Tl(0001)–HfSiO<sub>4</sub>(100) interface | ML-r2SCAN+rVV10 with HSE06 band edges | electron barrier: 2.10 eV
ML ZrS<sub>3</sub> supported on Os(10-10) | ML-r2SCAN+rVV10 | unrelaxed work of separation: 4.11 J/m²
Tl<sub>2</sub>SiTe<sub>4</sub>(100) surface in Pnma | ML-r2SCAN+rVV10 | ionization potential: 4.84 eV
YInTe<sub>2</sub> in C2/m | ML-r2SCAN meta-GGA | electronic permittivity by r2SCAN: 11.0